Estimates for ideal, clean interfaces

[ML-r2SCAN+rVV10] C2/c Cu6Sn5(001) on P21/c Pd7Se2(10-1): W_sep = 2.6 J m-2
[ML-r2SCAN+rVV10] film of cubic GeTe(100) on orthorhombic CaH2(001): W_sep = 0.6 J m-2
[ML-r2SCAN+rVV10] film of hexagonal Ti3AlC2(0001) on cubic Rb2S(110) (remark: this method failed a lab check: work of separation): W_sep = 1.1 J m-2
[ML-r2SCAN+rVV10] film of tetragonal Sn(110) on cubic NaF(100) (remark: this method failed a lab check: work of separation): W_sep = 0.2 J m-2
[ML-r2SCAN+rVV10] film of tetragonal Y2BiO2(001) on orthorhombic PtGeSe(010) (remark: this method failed a lab check: work of separation): W_sep = 2.6 J m-2
[ML-r2SCAN+rVV10] Ir(001) on V-ended V3Si(111) (A15 structure) (remark: this method has passed no lab check, and failed one on pairs that react): W_sep = 6.1 J m-2
[ML-r2SCAN+rVV10] film of trigonal Ti2O(0001) on rhombohedral Ni3Se2(10-11): W_sep = 3.5 J m-2
[ML-r2SCAN+rVV10] film of cubic Rh(100) on tetragonal CrO2(100): W_sep = 2.2 J m-2
[ML-r2SCAN+rVV10] film of orthorhombic YGe3(010) on cubic Ti2C(100): W_sep = 2.8 J m-2
[ML-r2SCAN+rVV10] film of monoclinic HgCdO2(11-1) on orthorhombic K2Se3(010): W_sep = 0.7 J m-2
[ML-r2SCAN+rVV10] Pnma NiGe(001) on P63/mmc Hf(0001): W_sep = 4.1 J m-2
[ML-r2SCAN+rVV10] film of cubic SrHg(100) on cubic PaIr3(100): W_sep = 3.2 J m-2
[ML-r2SCAN+rVV10] film of cubic SmRh(100) on tetragonal Sr2ZnN2(001) (remark: this method failed a lab check: work of separation): W_sep = 1.8 J m-2
[ML-r2SCAN+rVV10] film of SnSe(010) (Cmcm) on cubic CaF2(110): W_sep = 0.4 J m-2
[ML-r2SCAN+rVV10] film of hexagonal Mo2GaC(10-12) on trigonal SnS2(0001) (remark: this method failed a lab check: work of separation): W_sep = 1.4 J m-2
[ML-r2SCAN+rVV10] film of monoclinic TaSb2(001) on orthorhombic AgCuS(100) (remark: this method failed a lab check: work of separation): W_sep = 1.9 J m-2
[ML-r2SCAN+rVV10] C2/m Ni3Sn4(001) on Fm-3m Pt(100): W_sep = 4.2 J m-2
[ML-r2SCAN+rVV10] Y(0001) in contact with PbWO4(101) (remark: this method failed a lab check: a work of adhesion's change between two substrates): W_sep = 2.1 J m-2
[ML-r2SCAN+rVV10] I4/m Hf5Te4(100) on Im-3m V(110): W_sep = 2.1 J m-2
[ML-r2SCAN+rVV10] Pt(001) in contact with Mo-terminated MoB2(0001) (remark: this method has passed no lab check, and failed one on pairs that react): W_sep = 5.9 J m-2
[ML-r2SCAN+rVV10] film of orthorhombic Ir2Si(010) on TaN(10-11) (P-62m): W_sep = 3.8 J m-2
[ML-r2SCAN+rVV10] P63/m PrBr3(11-20) on P63/mmc Na3Sb(0001): W_sep = 0.3 J m-2
[ML-r2SCAN+rVV10] film of tetragonal Ni3P(100) on cubic ZnSe2(100) (remark: this method failed a lab check: work of separation): W_sep = 1.7 J m-2
[ML-r2SCAN+rVV10] film of cubic Na(110) on orthorhombic YScO3(110) (remark: this method failed a lab check: work of separation): W_sep = 0.8 J m-2